Zr4GaP2 (Cmcm) was studied in ML-r²SCAN, where its ħω_p equals 2.7 eV.
monoclinic rhodium tin antimonide Rh7SnSb2 (Cc) was studied in ML-r²SCAN, where its ħω_p equals 2.3 eV.
monoclinic intermetallic Sc8Ag2Zn (C2/m) was studied in ML-r²SCAN, where its ħω_p equals 1.5 eV.
hexagonal vanadium oxide V13O31 (P-6) was studied in ML-r²SCAN, where its ħω_p equals 0.6 eV.
Within ML-r²SCAN, orthorhombic intermetallic LaTi2Au3 (Imm2) is found to have a ħω_p of 2.2 eV.
cubic intermetallic GaTaMoIr (F-43m) was studied in ML-r²SCAN, where its ħω_p equals 4.3 eV.
Within ML-r²SCAN, orthorhombic yttrium gallium aluminum germanide Y2GaAlGe (Pmmn) is found to have a ħω_p of 3.0 eV.
tetragonal intermetallic CaHfZn (P4/nmm) was studied in ML-r²SCAN, where its ħω_p equals 3.1 eV.
tetragonal intermetallic TaMgIn2Ga (I-4m2) was studied in ML-r²SCAN, where its ħω_p equals 3.6 eV.
Within ML-r²SCAN, hexagonal chromium rhodium gold sulfide Cr3Rh2AuS (P-6m2) is found to have a ħω_p of 2.5 eV.
Within ML-r²SCAN, triclinic La8In6Ni3As4Pt5 (P1) is found to have a ħω_p of 2.1 eV.
tetragonal titanium iron iridium antimonide Ti2FeIrSb2 (I-42d) was studied in ML-r²SCAN, where its r2SCAN plasma frequency equals 2.0 eV.
orthorhombic trichromium silicide (Imm2) was studied in ML-r²SCAN, where its ħω_p equals 2.8 eV.
Within ML-r²SCAN, hexagonal zirconium niobium oxide Zr9Nb4O3 (P63/mmc) is found to have a ħω_p of 2.1 eV.
monoclinic intermetallic Bi4PtZn (C2/c) was studied in ML-r²SCAN, where its ħω_p equals 3.8 eV.
monoclinic intermetallic Ti3Zn4 (P21/m) was studied in ML-r²SCAN, where its ħω_p equals 2.6 eV.